Formula & Symmetry & Functional & Shear modulus of elasticity [GPa] \\
\hline
Tm$_{5}$Ti$_{2}$Zn$_{2}$In$_{4}$Ru & P$\bar{6}$m2, hexagonal & ML-r2SCAN & 44.4 \\
ZrTiInC & P-3m1 & ML-r2SCAN & 93 \\